Approximate values from a learned model for real and hypothetical materials:

AgAtBr₂ (I4̄2m) by ML-r2SCAN+rVV10 shifted to the HSE06 gap -> refractive index at 589 nm (across c) 2.47
CrTa₃(VO₄)₆ (R3) by ML-r2SCAN+U and HSE06 -> largest clamped film e31f 0.223 C/m²
BiGaTeO₆ (P312), point defect Sn_Bi, in the growth that favours it most by ML-r2SCAN with HSE06 band edges (remark: further charges may be stable) -> formation energy with Fermi level at valence band top (charge +1) 0.39 eV
Ta (110)/V-terminated SrVO₃ (001) stack by ML-r2SCAN+rVV10 (remark: this method failed a lab check) -> contact angle 64 degrees
CsRbHg₂O₂ (Amm2) by ML-r2SCAN+rVV10 shifted to the HSE06 gap -> refractive index at 589 nm 2.17
Y2ZrRu (Imm2) by ML-DFT-r2SCAN -> interband ε2 (5 eV) 7.60
AgCuAl2Te4 (I-4), Cl on Te's site, in the growth that favours it most by ML-r2SCAN+rVV10 with HSE06 band edges (remark: further charges may be stable) -> formation energy with Fermi level at valence band top (charge 0) 2.37 eV
MgPd₄Cu₂ (I4/mmm) by ML-DFT-r2SCAN -> reflectance (550 nm) 58.0 %
Rb₂PuBr₆ (P3̄1m) by ML-r2SCAN+rVV10 -> electron mass (along c) 19.9 m_e
SrPdPtGa₅ (Imm2) by ML-DFT-r2SCAN -> interband ε2 (1.5 eV) 33.9
LiThSc₂S (P3̄1m) by ML-DFT-r2SCAN -> permittivity at 633 nm (ε2) 17.3
Ba₂CaLa₂Al₃Ag₂ (P4̄m2) by ML-DFT-r2SCAN -> interband ε2 (0.5 eV) 53